Surrogate-model predictions

## 2H-WS2 [P63/mmc], Ba on W's site next to Ti on W's site
ML-predicted HSE results
remark: shallow levels aren't counted
acceptor level (0/-1) above Ev: 0.33 eV